{"compound": "La(001) on Nb2O5(111) (B-type pentoxide structure)", "method": "ML-r²SCAN+rVV10", "remark": "this method failed a lab check", "work of separation [J/m²]": 2.79}
{"compound": "Ra2SrCaO4", "space_group": "P2/m", "method": "ML-r2SCAN meta-GGA", "mean electron effective mass [electron masses]": 0.52}
{"compound": "CsAgSnF6", "space_group": "Pbcn, No. 60", "method": "ML-r2SCAN meta-GGA", "bulk modulus [GPa]": 27.1}
{"compound": "FrNaAg2Po2", "space_group": "P-3m1, No. 164", "method": "ML-r²SCAN+rVV10", "predicted band gap [eV]": 0.00}
{"compound": "ZrTe8Ru7S8", "space_group": "C2", "system": "at 300 K", "method": "ML-r2SCAN meta-GGA", "isotopically pure lattice thermal conductivity [W/(m K)]": 7.7}
{"compound": "LuYO3", "space_group": "R-3c, No. 167", "method": "ML-r2SCAN meta-GGA", "static dielectric constant": 21.1}
{"compound": "MgBe2(BO3)2", "space_group": "Fddd, No. 70", "method": "ML-HSE06 hybrid DFT", "electronic permittivity": 2.65}
{"compound": "melt-quenched amorphous AlLaBOx (Al:La:B = 61:23:16)", "method": "ML-r2SCAN meta-GGA", "remark": "a learned potential made the glass", "static dielectric constant": 11.6}